U4ZnCd3Se14 (space group C2/c), U vacancy, in the growth that favours it most
functional: ML-r2SCAN with HSE06 band edges
remark: further charges may be stable
defect formation energy E^f for a mid-gap Fermi level: 2.0 eV

KBiS$_{2}$ (potassium bismuth sulfide) (space group R$\bar{3}$m), antisite S on the Bi sublattice (S$_\text{Bi}$), in the growth that favours it most
functional: ML-r2SCAN+rVV10 with HSE06 band edges
remark: further charges may be stable
defect formation energy E^f for a mid-gap Fermi level: 1.7 eV